Estimates, from a fitted model

Columns: ML-estimated Debye temperature θ_D [kelvin]; ML-estimated highest optical phonon frequency [cm⁻¹]; ML-estimated volume per atom V₀ [Å³]; ML-estimated shear modulus [GPa]
K0.05Tl0.95 (space group Im-3m, No. 229) = 86, 102, 29.4, 6.6
FeLaCo = 200, 229, 18.34, 20.2
In3Mg = 160, 164, 24.4, 10.7
Lu2Pr5O12 = 350, 627, 15.04, 60
ZnCaGe = 340, 242, 21.5, 39.5
LuCoO2 = 340, 603, 12.62, 61
Ho0.01Sc0.99 = 340, 231, 25.1, 30.1
GeB2Mo5 = 480, 554, 12.71, 139
Cs2In2Sb3 = 140, 187, 39.8, 10.4
LaCd2Ru2 = 200, 245, 20.5, 31.4
Sn7Fe2MgLa = 250, 243, 22.1, 40.8
PtGa4 = 280, 247, 17.37, 44.5
Li2CdAsS4H = 250, 1034, 20.1, 12.7
AuPt8V4 = 320, 235, 14.58, 105
PbTi2 = 270, 252, 18.91, 44.7
CeMn2 = 240, 266, 18.20, 32.5